Estimates, from a fitted model

Columns: ML-estimated enthalpy of formation [eV/atom]; ML-estimated Young's modulus [GPa]; ML-estimated volume per atom [Å³ per atom]; ML-estimated compression modulus [GPa]; ML-estimated melting temperature [K]
Y2ZrO5 is -3.9, 199, 13.7, 148, 2636
Cu7Se4 is -0.19, 49.2, 17.0, 79, 1227
SiAg is 0.09, 103, 17.5, 92, 952
Ge2Bi2S5 (P-3m1) is -0.39, 57, 23, 45.1, 947
ScI3 is -1.4, 23.5, 38, 13.9, 1009
Y5V2 is 0.03, 62, 27, 51, 1331
Ir0.7Co0.3O2 is -0.9, 230, 10.5, 262, 1627
NaFe(SO4)2 is -1.7, 75, 12.4, 44.7, 937
TbO3 is -2.5, 133, 12.2, 114, 1423
I2O2Sr3 is -2.7, 45.7, 27, 35.3, 1439
Li9Ho3ErSb7 is -0.9, 82, 22, 47.6, 1450
Mn(BrO3)2 is -0.43, 39.0, 15.1, 21.5, 539
AlS is -1.2, 53, 21, 31.9, 1374
CrBi2O6 is -1.5, 74, 14.2, 55, 1119
SrNb4O6 (P4/mmm) is -2.6, 265, 12.8, 193, 2122
Br6Fe2Mn3O18 is -0.75, 53, 15.1, 35.3, 739